README: all listed values are machine-learned estimates of what the stated method would give and should not be cited as calculations or measurements. Some random noise has been added.

The short answer is that the surrogate r²SCAN segregation energy (dopant energy at the best interface site minus that inside the semiconductor) for one Te atom in place of a host Si atom at the plane of contact between RhSi and Si(001) (remark: an idealized interface) is about -1.79 eV.
The surrogate HSE06 value of the stepwise interstitial binding energy for an interstitial Co atom added to a vacancy whose nearest neighbours include four Ge in Si (remark: all defects neutral) is about 3.2 eV.
For P substituting for Si adjacent to an interstitial O atom in zinc-blende SiGe (compositionally ordered alloy), the Eb (neutral pair from neutral constituents, positive means attraction) at the surrogate HSE06 level of theory is 0.45 eV.
For Y(0001) on YF3(010) with 5.4e14 C atoms per square centimetre trapped beneath the film (remark: this method failed a lab check: a work of adhesion's change between two substrates), the relaxed separation work expected from surrogate r2SCAN+rVV10 is 0.7 J/m2.
The short answer is that the surrogate HSE06 E<sub>b</sub> for neutral defects (energy released on pairing) for an interstitial Co atom complexed with P at the O position in InGaZnO<sub>4</sub> (P2/m, #10, modeled as an ordered alloy) is about 2.3 eV.
In surrogate r2SCAN+rVV10, the separation energy per unit area (after relaxation, impurity kept on the side that minimizes the energy) associated with the Rh(111)/CoSi(001) boundary decorated with 0.87 ML of O (remark: this method has passed no lab check, and failed one on pairs that react) is about 1.54 J/m2.
The entry for a Ge–Si defect pair (GeB–SiN) in hexagonal boron nitride records the surrogate HSE06 binding energy (positive if they attract) (between neutral defects) as about 4.7 eV.
